Estimated by a model fitted to DFT

ML-estimated r²SCAN+rVV10 run on AlTaO4(010) (Pbcn) on a P(010) (Cmce) substrate finished: work of separation = 0.36 J/m2
ML-estimated r²SCAN+rVV10 run on PaN(111) (Fm-3m) on an AlInAs2(100) (P-4m2) [zincblende (110)] substrate (remark: this method failed a lab check: work of separation) finished: work of separation = 2.3 J/m2
ML-estimated r²SCAN+rVV10 run on F-43m ThNiSn(100) on Fm-3m Na2S(110) finished: work of separation = 0.82 J/m2
ML-estimated r²SCAN+rVV10 run on Nb2B3(010) (Cmcm) on a Nb4O5(100) (P42/nmc) substrate finished: work of separation = 4.39 J/m2
ML-estimated r²SCAN+rVV10 run on Zr3GeO8(001) (I-42m) on a SrIn2P2(0001) (P63/mmc) substrate finished: work of separation = 1.15 J/m2
ML-estimated r²SCAN+rVV10 run on YSi2(001) (I41/amd) on a SrMg2N2(10-11) (P-3m1) substrate (remark: this method failed a lab check: work of separation) finished: work of separation = 1.16 J/m2
ML-estimated r²SCAN+rVV10 run on Cu(100) (Fm-3m) on a W2B(001) (I4/mcm) substrate finished: work of separation = 4.7 J/m2
ML-estimated r²SCAN+rVV10 run on CuGaO2(01-12) (R-3m) on an AgBr(111) (Fm-3m) substrate finished: work of separation = 0.53 J/m2
ML-estimated r²SCAN+rVV10 run on W2B(001) (I4/mcm) on a MoSe2(0001) (P63/mmc) substrate (remark: this method failed a lab check: work of separation) finished: work of separation = 1.7 J/m2
ML-estimated r²SCAN+rVV10 run on Pt2Ge(10-10) (P-62m) on a Ta(110) (Im-3m) substrate finished: work of separation = 4.91 J/m2
ML-estimated r²SCAN+rVV10 run on Na(110) (Im-3m) on a Mo(100) (Im-3m) substrate finished: work of separation = 1.25 J/m2
ML-estimated r²SCAN+rVV10 run on LaScO3(001) (Pnma) on a LaLuO3(001) (Pnma) substrate finished: work of separation = 3.13 J/m2